ML estimates for materials that may not exist:

triclinic FrAgFeF<sub>6</sub> (P-1) / ML-HSE06 hybrid DFT / predicted electronic band gap 2.61 eV
amorphous Al49Si38Sr13 oxide / an ML model of a learned potential / ρ 2.82 g/cm^3
ErSi2Ag3Te9 (R-3), neutral Ag vacancy, Ag-rich / ML-r²SCAN+rVV10 / E<sub>form</sub> 0.61 eV
amorphous Ti80La20 oxide / ML-r2SCAN meta-GGA (remark: a learned potential made the glass) / low-frequency dielectric constant 30.0
orthorhombic Mo<sub>2</sub>PoS<sub>6</sub> (010) surface (Aem2) / ML-r²SCAN+rVV10 / E<sub>surf</sub> 0.35 J/m2
tetragonal ordered AgIn<sub>0.5</sub>Ga<sub>0.5</sub>S<sub>2</sub> (I-4), nitrogen substitutional on sulfur / ML-r²SCAN with HSE06 band edges (remark: further charges may be stable) / (−1/0) level relative to the valence band maximum 0.71 eV
orthorhombic La<sub>5</sub>Hf<sub>5</sub>Te<sub>4</sub>As<sub>4</sub>P<sub>2</sub> (Pmmm) / ML-r²SCAN+rVV10 / formation enthalpy -1.48 eV atom⁻¹
monoclinic C<sub>12</sub>H<sub>8</sub>CuI<sub>2</sub>N<sub>2</sub>O<sub>4</sub> (P2<sub>1</sub>/c) / ML-r²SCAN+rVV10 / shear modulus 7.3 GPa
Sr3AsI2Cl (Pm) / ML-HSE06 with spin-orbit coupling where it matters, averaged at 300 K / average hole effective mass (HSE06) 0.97 mₑ
trigonal palladium thiophosphate (P-3m1), oxygen substitutional on sulfur, at the allowed chemical potentials that minimize its formation energy / ML-r²SCAN+rVV10 with HSE06 band edges (remark: further charges may be stable) / formation energy (E<sub>F</sub> = E<sub>g</sub>/2) 0.40 eV
monoclinic Nb<sub>2</sub>Se<sub>3</sub>(10-1)/triclinic HZO(001) [baddeleyite (001)] / ML-r²SCAN+rVV10 (remark: this method failed a lab check) / interface separation energy 0.63 J/m2
orthorhombic magnesium silicon diphosphide (Pna2<sub>1</sub>), terbium substitutional on magnesium / ML-HSE06 hybrid DFT (remark: further charges may be stable; 4f levels left out) / (0/+1) level relative to the valence band maximum 2.18 eV
titanium(11-20)/single-layer MoSSe (S side down) junction / ML-r²SCAN+rVV10 / unrelaxed interfacial cleavage energy 5.00 J/m2
titanium diselenide/single-layer zirconium diselenide junction / ML-r²SCAN+rVV10 with HSE06 band edges (remark: this method failed a lab check) / n-type Schottky barrier 0.54 eV
triclinic CaSi<sub>7</sub>P<sub>10</sub> (P1), phosphorus self-interstitial / ML-HSE06 hybrid DFT (remark: further charges may be stable) / (0/+1) level relative to the valence band maximum 1.34 eV
triclinic thallium(I) metaphosphate (P-1) / ML-r2SCAN meta-GGA / m<sub>e</sub>* 0.81 mₑ
orthorhombic Sn<sub>3</sub>Se<sub>5</sub> (120) surface (Pnma) / ML-r2SCAN meta-GGA / work function Φ 5.12 eV
trigonal TiTa<sub>2</sub>MoReB<sub>4</sub>C<sub>3</sub> (P3m1) / ML-r2SCAN meta-GGA / K<sub>0</sub> 326 GPa
trigonal AgGaP<sub>2</sub>Se<sub>6</sub> (P-31c), oxygen substitutional on selenium / ML-r²SCAN+rVV10 with HSE06 band edges (remark: further charges may be stable) / (0/+1) level relative to the valence band maximum 0.15 eV
rhombohedral magnesium metatitanate (R3c), interstitial copper atom / ML-DD-RSH-CAM (remark: further charges may be stable) / (0/+1) level relative to the valence band maximum 5.31 eV
cubic platinum diantimonide (100) surface (Pa-3) / ML-r2SCAN meta-GGA / work function Φ 4.69 eV
cubic Sr<sub>6</sub>TiO<sub>8</sub> (Fm-3m), cobalt substitutional on titanium / ML-HSE06 hybrid DFT (remark: further charges may be stable) / (−1/0) level relative to the valence band maximum 1.35 eV
BaBrCl (P4/nmm) / ML-HSE06 hybrid DFT / predicted electronic band gap 5.84 eV
tetragonal Y<sub>2</sub>Cu (I4/mmm) / ML-r2SCAN meta-GGA / K<sub>0</sub> 56 GPa
monoclinic Mg<sub>3</sub>MnFe<sub>4</sub>Zr<sub>4</sub>O<sub>16</sub> (P2) / ML-r²SCAN+U / formation enthalpy -2.83 eV atom⁻¹
monoclinic Sc<sub>6</sub>C<sub>3</sub>S<sub>2</sub> (C2/m), neutral missing sulfur atom, μ_S at the S-rich limit / ML-r²SCAN+rVV10 / E<sub>form</sub> 5.04 eV
monoclinic Mo<sub>3</sub>V<sub>2</sub>N<sub>4</sub> (001) surface (C2/m) / ML-r2SCAN meta-GGA / work function Φ 4.01 eV
Al<sub>0.92</sub>Nb<sub>0.04</sub>Ti<sub>0.04</sub>O<sub>1.56</sub> glass / ML-r²SCAN+rVV10 (remark: a learned potential made the glass) / ρ 3.33 g/cm^3
hexagonal Sr<sub>3</sub>SbBO<sub>3</sub> (P6<sub>3</sub>/mmc) / ML-r2SCAN meta-GGA / isotropic average of the lattice thermal conductivity tensor at 300 K without isotopic disorder (phonon Boltzmann equation, r2SCAN meta-GGA) 2.92 W/m·K
Pmn21 Cu3PSe4(010) on P4/mmm TlAlF4(001) / ML-r²SCAN+rVV10 (remark: this method failed a lab check) / interface separation energy 0.23 J/m2
monoclinic Ti<sub>4</sub>N<sub>2</sub>H (C2/m), neutral missing nitrogen atom, μ_N at the N-rich limit / ML-r2SCAN meta-GGA / E<sub>form</sub> 4.13 eV
BeAu/In<sub>2</sub>AsP(110) interface / ML-r2SCAN meta-GGA / interfacial energy per unit area (γ<sub>int</sub>) 0.63 J/m2